Estimates for ideal, clean interfaces

Formula	Method	Remark	Work of separation W$_{sep}$ [J/m^2]
LaGa$_{2}$(0001) [P6/mmm]/Zr$_{3}$O(0001) [R$\bar{3}$c] stack	ML-predicted r2SCAN+rVV10	-	3.38
VB(010) [Cmcm]/TiAl(001) [P4/mmm] stack	ML-predicted r2SCAN+rVV10	-	5.54
I4/mmm NbPd3(112) on Pa-3 SrN2O6(111)	ML-predicted r2SCAN+rVV10	this method failed a lab check: work of separation	0.69
HfMo$_{2}$(111) [Fd$\bar{3}$m]/Ho(10$\bar{1}$0) [P6$_{3}$/mmc] stack	ML-predicted r2SCAN+rVV10	-	3.75
Pnma TiSi(001) on P-3m1 MgCl2(0001)	ML-predicted r2SCAN+rVV10	this method failed a lab check: work of separation	0.41
Au(111) on a TaC(001) substrate	ML-predicted r2SCAN+rVV10	this method has passed no lab check, and failed one on pairs that react	1.83
NiGe(101) [Pnma]/Ta$_{2}$Ni(211) [I4/mcm] stack	ML-predicted r2SCAN+rVV10	-	4.16
FeCo(110) [Pm$\bar{3}$m]/NbRuSb(100) [F$\bar{4}$3m] stack	ML-predicted r2SCAN+rVV10	this method failed a lab check: work of separation	3.07
Pt$_{2}$Te$_{3}$(0001) [R$\bar{3}$m]/Pr$_{2}$O$_{2}$Te(101) [I4/mmm] stack	ML-predicted r2SCAN+rVV10	this method failed a lab check: work of separation	0.48
Sb(0001) on a ZrSiO$_{4}$(101) substrate	ML-predicted r2SCAN+rVV10	this method failed a lab check: a work of adhesion's change between two substrates	0.42
Fddd Ag2SO4(011) on P-43m Cu3TaTe4(110)	ML-predicted r2SCAN+rVV10	-	0.75
Ga(010) on an Y$_{2}$Si$_{2}$O$_{7}$(111) substrate	ML-predicted r2SCAN+rVV10	this method failed a lab check: a work of adhesion's change between two substrates	0.62